Machine-learned estimates follow: all values approximate what the named method would give, and none is a calculation or measurement. Some random noise has been added.

As for the nearest-neighbour configuration of the Mo_Ca substitutional defect and one Te atom in place of a host F atom in CaF2, the association energy (energy released on pairing, with all species neutral) with ML-estimated HSE06 comes out at 6.52 eV.
With exchange and correlation described by ML-estimated r2SCAN, the minimum segregation energy (interface minus semiconductor interior, at the most favourable site) for the Y5Ge3 (Mn5Si3 type)/Si(111) interface with the W interstitial (remark: an idealized interface) is -2.0 eV.
System: a pair of adjacent defects in WS2 (P63/mmc) comprising an extra Sc atom between lattice sites and Si occupying one S site; functional: ML-estimated HSE06; pair binding energy (neutral charge states, negative if unbound): about 1.9 eV.
For the Be-on-Si substitution located at the SiGe(001)/CaBi2 boundary (remark: an idealized interface), the interface segregation energy expected from ML-estimated r2SCAN is -1.1 eV.
As for a substitutional Se atom where Ni2Ge meets Si(110) (remark: an idealized interface), the segregation energy (final minus initial energy as the dopant leaves the semiconductor interior for the best interface site) with ML-estimated r2SCAN comes out at about -1.7 eV.
Entry for substitutional Ag on the Si site with the O_i defect as its nearest neighbour in SiGe, ordered as zinc blende (the real alloy is random) (remark: all defects neutral): ML-estimated HSE06 binding energy = 0.3 eV.
ML-estimated r2SCAN segregation energy (energy change on moving the dopant from inside the semiconductor to its most stable interface site) for HfGe2 (C49) on Si(001) with Mg on a host lattice site at the interface (remark: an idealized interface): about -2.5 eV.
Note on rutile-type OsO2(110) coated with Au(001), with 7.5e14 atoms/cm² of Cl at the boundary (remark: this method has passed no lab check, and failed one on pairs that react): impurity-modified work of separation with ML-estimated r2SCAN+rVV10 is 1.17 J/m².
The ML-estimated r2SCAN+rVV10 number for the work of separation after relaxation of Rh(001)/β-gallia-type Ga2O3(100) with 8.5e14 N atoms per square centimetre between film and substrate (remark: this method failed a lab check: a work of adhesion's change between two substrates) is about 0.62 J/m².
Within the ML-estimated r2SCAN+rVV10 approximation, the interfacial work of separation (both surfaces relaxed, impurity retained by the one that binds it more strongly) for the Ru(0001)/spinel-type MgGa2O4(001) stack with 3.6e14 B atoms per square centimetre between the layers (remark: this method failed a lab check: a work of adhesion's change between two substrates) takes the value 1.9 J/m².
The table lists the ML-estimated HSE06 interstitial-to-cluster binding energy for the AsV complex in Si after capturing one Hf atom in an interstitial position (remark: all defects neutral) as about 3.0 eV.
If you need the binding energy (cost of moving the two defects far apart, all species neutral) for a complex of N at an interstitial site and an interstitial S atom at nearest-neighbour separation in ZnS, ML-estimated HSE06 gives 2.04 eV.
In the case of the Au(111)/Re-ended ReB2(0001) (rhenium diboride structure) stack with 7.9e14 N atoms per square centimetre between the layers (remark: not checked against measurements), the work of separation from ML-estimated r2SCAN is 0.70 J/m².
With exchange and correlation described by ML-estimated r2SCAN, the relaxed work of separation for the interface between Ce(111) and ZrC(001) (rock salt structure) containing a sheet density of 7.2e14 Ti atoms per cm² (remark: not checked against measurements) is 2.7 J/m2.
For the film-substrate work of separation (including relaxation, with the impurity remaining on the surface where it is more stable) for Ir(001) on lithium metasilicate-type Li2SiO3(100) with 0.25 ML of F between them (remark: this method failed a lab check: a work of adhesion's change between two substrates), the ML-estimated r2SCAN+rVV10 value is 0.8 J/m2.
Result for the vacancy-centred As3V cluster in germanium after capturing interstitial Ti, ML-estimated HSE06 level, interstitial trapping energy (energy before capture minus energy after, neutral charge states throughout): 2.86 eV.
